Machine-learning estimates, not calculations

When Cr3Si(100)/Ti2AlN(10-10) is calculated with surrogate r²SCAN+rVV10, the work of separation per unit area is 2.68 J m⁻².

We ran surrogate r²SCAN+rVV10 on FeAl6(100)/CdZnTe2(100) [zincblende (110)] (remark: this method failed a lab check: work of separation) and found that its work of separation per unit area is 0.91 J m⁻².

We ran surrogate r²SCAN+rVV10 on Imma Zn2SnO4(011) [spinel (111)] on Imma BaPbO3(110) and found that its work of separation per unit area is 1.91 J m⁻².

We ran surrogate r²SCAN+rVV10 on Pm-3n V3Sn(110) on Fm-3m Pb(110) and found that its work of separation per unit area is 2.96 J m⁻².

We ran surrogate r²SCAN+rVV10 on Ta2C(0001)/Pd7Se4(110) and found that its work of separation per unit area is 4.06 J m⁻².

We ran surrogate r²SCAN+rVV10 on TmTl(110)/CaNb2O6(100) (remark: this method failed a lab check: work of separation) and found that its work of separation per unit area is 1.56 J m⁻².

We ran surrogate r²SCAN+rVV10 on ZnGeN2(010)/SiO2(001) [P43212] and found that its work of separation per unit area is 2.7 J m⁻².

When Ru5Si3(100)/Ag3Sn(001) is calculated with surrogate r²SCAN+rVV10, the work of separation per unit area is 2.76 J m⁻².